{"formula": "Al1 Na2 O5 Ta1", "sg": "Pnma, no. 62", "xc": "ML-hybrid DFT (HSE06)", "predicted band gap [eV]": 4.8}